Predictions of a model fitted to DFT:

ML-r²SCAN+rVV10 gives Cu(111) on InTaO4(−111) (wolframite structure) (remark: this method failed a lab check) a W_sep of 1.16 J/m^2.